Estimates, from a fitted model

Table. ML-estimated heat of formation [eV/atom].
Rh3Ge -0.36
AgBi2Te3F -0.58
Na2S3 -0.8
NaCu2YP2H2O10 -2.2
KBrO2F2 -1.1
Y5P3 -1.4
HfTa2 -0.05
MgH6MoS7 -0.47
Ga4GeTe3 -0.40
Li0.27In1.73 -0.13
CrNi5O8 -1.4
HRh 0.03
Rb2PdBr4 -1.4
Cu7Se4 -0.19
Cs2TeS3 -0.9
Li7Sb2 -0.68